Estimates, from a fitted model

Columns: ML-estimated highest Γ-point phonon frequency [wavenumbers]; ML-estimated melting point [kelvin]; ML-estimated formation enthalpy [eV/atom]; ML-estimated total thermal conductivity [W/(m K)]
Cl<sub>20</sub>CaC<sub>24</sub> 1500, 550, -0.19, 2.6
Te2CSe2N2O3F3 1600, 500, -0.77, 0.9
LiTm(SO<sub>4</sub>)<sub>2</sub> 1200, 1115, -2.3, 2.5
KNaMgO<sub>2</sub> 530, 1367, -2.1, 3.3
NI<sub>3</sub> 790, 306, 0.35, 1.1
Ti2V2CoO10 [P21/c] 930, 1471, -2.6, 2.2
Sc0.06In0.94PO4 1200, 1667, -2.4, 5.3
Y₂PbCoO₆ (yttrium lead cobalt oxide) 600, 1808, -2.5, 2.6